Crystal; Method; Remark; ΔE_form [eV per atom]
amorphous 70.8Nb2O5–23CaO–6.2P2O5 (mol%); ML-r²SCAN+rVV10; a learned potential made the glass; -2.88